# ML estimates for real and hypothetical materials (not calculations)

With ML-r2SCAN, we obtain for BaCu4F12 (space group Cmc21) an estimated energy gap of 0.05 eV.